Formula & Functional & Energy per unit interface area [J/m²] \\
\hline
ScCo/InP(001) stack & ML-r2SCAN & -0.55 \\